- SiOF₃ in Cm, monoclinic: ML-r2SCAN+U+rVV10 and HSE06 largest shear d 11 pC/N
- Ir₂NbZrCa in Cmcm, orthorhombic: ML-r2SCAN elastic constant (C12) 112 GPa